Properties predicted by machine learning for materials that may not exist (not calculations)

BaAg3Cd2 [Cmcm] by ML-r²SCAN -> shear modulus 16 GPa